# Output of a DFT surrogate for possibly hypothetical materials

* wurtz-kesterite Ag2ZnSiS4, calculated at 300 K: ML-r2SCAN+rVV10 lattice thermal conductivity κ_pure of isotopically pure material 0.6 W/mK
* O6 Pt2 Ti1 (No. 14), calculated at 300 K: ML-DFT-r2SCAN lattice thermal conductivity κ_pure of isotopically pure material 20 W/mK